Estimates, from a fitted model

# ML-estimated Debye temperature [K]; ML-estimated bulk modulus B [GPa]; ML-estimated formation enthalpy [eV/atom]
Al1 Cl1 Pd2 is 210 80 -0.90
Na6Pb2Se7 is 174 22.0 -0.84
Zr1.7Ni2Sn1.3 intermetallic is 353 144 -0.65
Ca2 Nb3 O2 P2 is 400 137 -1.87
ZrTiRu intermetallic is 315 162 -0.47
Pr0.2Lu0.8PdBi is 207 93 -0.96
InMnSb is 197 38.6 -0.15
Nb3Au0.27Pt0.73 intermetallic is 301 230 -0.32
Br5 Cl4 Fe2 Nb1 is 152 13.6 -1.06
Nb2Ni intermetallic is 357 203 -0.15
BaMg1.99Mn0.01Ge2 is 312 45.7 -0.52
Ni0.87Ag0.13 intermetallic is 393 167 0.04
LiAl1.4Cr0.6Ir intermetallic is 387 148 -0.59
Sr2CuTe0.49W0.51O6 is 393 132 -2.34
Ba3NiRhO6 (barium nickel rhodium oxide) is 293 107 -2.19
Gd0.3Nb0.7 intermetallic is 201 95 -0.01